Within ML-r2SCAN, quasi-harmonic to first order, GaPt7 [Fm-3m, cubic] is found to have an average linear CTE at 300 K (r2SCAN) of 11 ppm/K.

Within ML-r2SCAN, ordered Ba1.5Sr0.5ScTaO6 [P4_2/mcm, tetragonal] is found to have an ε(0) of 46.

Within ML-r2SCAN+rVV10, HfTe [P-6m2, hexagonal] is found to have a shear modulus μ of 68 GPa.

Within ML-r2SCAN, ordered In0.5Al0.5Ge [R-3, rhombohedral] is found to have a predicted band gap of 0.0 eV.